A fitted model's guesses for materials that may not exist.

AlNbIr2 (space group #139) by ML-r²SCAN → B_0 269 GPa
bilayer of W2LiSe4 by ML-r²SCAN+rVV10 (remark: this method failed a lab check) → energy per unit area required to separate the layers 0.355 J m⁻²
CaBi2Si3O10 (space group P21/m), neutral Ca vacancy, Ca-rich by ML-r²SCAN → formation enthalpy 10.85 eV
Sn2RhSc(101) surface (space group #62) by ML-r²SCAN → workfunction 4.00 eV
SrGeO3(11-1) (C2/c) on a LiOH(001) (P4/nmm) substrate by ML-r²SCAN+rVV10 with HSE06 band edges → valence band discontinuity ΔE_v (positive if higher in the film) -0.69 eV
glassy Ge14As35Te51 (at.%) by ML-HSE06 (remark: a learned potential made the glass) → predicted bandgap without tail states 1.39 eV
Ag3In (space group Pnma), (021) surface by ML-r²SCAN → workfunction 4.30 eV
PbSiO4(110) surface (space group #65) by ML-r²SCAN+rVV10 → ionisation energy 7.68 eV